| crystal | theory | remark | estimated Tauc bandgap E<sub>g</sub> [eV] |
|---|---|---|---|
| glassy (TiO<sub>2</sub>)<sub>0.503</sub>(SiO<sub>2</sub>)<sub>0.299</sub>(P<sub>2</sub>O<sub>5</sub>)<sub>0.12</sub>(K<sub>2</sub>O)<sub>0.078</sub> | ML-r2SCAN with HSE06's shift | a learned potential made the glass; this method failed a lab check | 4.41 |